# A fitted model's guesses for real and hypothetical materials (not first-principles results)

We ran an ML model of the study of adsorption in HSE06+D4 (starting from r2SCAN+rVV10's structures) on a Re<sub>2</sub>Ta<sub>3</sub>Mg<sub>2</sub>C<sub>4</sub>(0001) slab in P-3m1 and found that its energy of adsorption of sulfur from D4-corrected HSE06 is -1.7 eV.
When a tetragonal SnO<sub>2</sub>(110)/tetragonal ZnP<sub>2</sub>(001) stack is calculated with ML-r2SCAN+rVV10 (remark: this method failed a lab check), the interfacial work of separation is 1.1 J/m^2.
When Hf<sub>5</sub>Al<sub>4</sub>In<sub>8</sub>Pd in P4mm is calculated with ML-r2SCAN meta-GGA, the plasma frequency is 3.7 eV.
We ran ML-HSE06 hybrid DFT on an Y<sub>4</sub>N<sub>2</sub>O<sub>2</sub>Se(20-1) slab in C2/m (from the bulk band edges) and found that its ionization potential (IP) is 5.2 eV.
When TiRu on 4H-SiC(0001) is calculated with ML-r2SCAN meta-GGA, the γ<sub>int</sub> is 2.3 J/m^2.
When Cd2SiH3ClO5 in Cm (temperature: 300) is calculated with ML-r2SCAN meta-GGA, the average lattice thermal conductivity κ<sub>L</sub> at 300 K without isotope scattering (Boltzmann transport equation, r2SCAN) is 2.0 W/m-K.
We ran ML-r2SCAN+rVV10 on the Os(10-10)/1L-HfSe<sub>2</sub> junction and found that its unrelaxed work of separation W<sub>sep</sub> is 1.4 J/m^2.
When orthorhombic MgB<sub>4</sub>(101) on orthorhombic MgTe<sub>2</sub>O<sub>5</sub>(010) is calculated with ML-r2SCAN+rVV10 with HSE06 band edges, the valence band step from MgTe<sub>2</sub>O<sub>5</sub> to MgB<sub>4</sub> is 2.0 eV.
When AgAlO2 in R3m is calculated with ML-r2SCAN meta-GGA, the m<sub>e</sub>* is 0.4 mₑ.
When the (0001) surface of CoCuMo6 in P-3m1 is calculated with ML-r2SCAN meta-GGA, the work function Φ is 4.5 eV.
When GaN/In0.0625Al0.3125Ga0.625N on Al0.1875Ga0.8125N(10−10) is calculated with ML-HSE06 + SOC (remark: this method failed a lab check), the conduction band step from GaN to In<sub>0.0625</sub>Al<sub>0.3125</sub>Ga<sub>0.625</sub>N is 0.1 eV.
We ran ML-r2SCAN+rVV10 on Sr<sub>5</sub>Ga<sub>6</sub>O<sub>14</sub> in P2<sub>1</sub>/c and found that its m<sub>e</sub>* is 0.4 mₑ.